formula & symmetry & system & method & remark & result \\
\hline
Al0.9375Ga0.0625Sb/In0.0625Al0.375Ga0.5625As on GaAs(001) & - & - & ML-HSE06 + SOC & this method failed a lab check & barrier height for electrons going from Al₀.₉₃₇₅Ga₀.₀₆₂₅Sb to In₀.₀₆₂₅Al₀.₃₇₅Ga₀.₅₆₂₅As 0.29 eV \\
BaLaScO₄ & I4mm & (100) facet, from the bulk band edges & ML-r2SCAN & - & IP 4.28 eV \\
junction between β-Al₁.₂₅In₀.₂₅Ga₀.₅O₃ and β-Al₀.₇₅Ga₁.₂₅O₃, strained to β-Ga₂O₃ (001) & - & - & an ML model of a dielectric-dependent hybrid + SOC & this method failed a lab check & barrier height for holes going from β-Al₁.₂₅In₀.₂₅Ga₀.₅O₃ to β-Al₀.₇₅Ga₁.₂₅O₃ -0.16 eV \\
C12H6Li2O4 & P21/c & at 300 K & ML-r2SCAN & - & κ_L (isotopically pure) 2.37 W/m·K \\
Y₂₇Sb₁₀P₅C₃F₁₈ & P6₃/mmc & - & ML-r2SCAN & - & modulus of rigidity 48.6 GPa \\
a-Co₀.₅₂Zr₀.₂₈P₀.₂ & - & - & ML-r2SCAN & a learned potential made the glass & material density 7.42 g/cm³ \\
Li₂MgBr₄ & Cmmm & - & ML-HSE06 & - & predicted energy gap 5.82 eV \\
HfAs & Pnma & (011) facet & ML-RPBE & - & RPBE ΔE_ads(*H) -0.80 eV \\
junction between Al₀.₁₂₅Ga₀.₈₇₅P and In₀.₉₃₇₅Ga₀.₀₆₂₅P, strained to GaAs (110) & - & - & ML-HSE06 + SOC & this method failed a lab check & barrier height for holes going from Al₀.₁₂₅Ga₀.₈₇₅P to In₀.₉₃₇₅Ga₀.₀₆₂₅P -0.17 eV \\
1L bismuth selenide/niobium nitride (100) & - & - & ML-r²SCAN+rVV10 with HSE06 band edges & this method failed a lab check & barrier height Φ_Bn -0.86 eV \\
CoTe in bilayer form & - & - & ML-r²SCAN+rVV10 & this method failed a lab check & energy per unit area required to separate the layers 0.368 J/m2 \\
Nd2AsCl3 & Pbcn & (110) surface, from the bulk band edges & ML-HSE06 & 4f levels left out & IP 5.17 eV \\